amorphous Ta60Ti20B20 oxide was studied in ML-r²SCAN+rVV10 (remark: a learned potential made the glass), where its mean cation coordination number equals 5.15.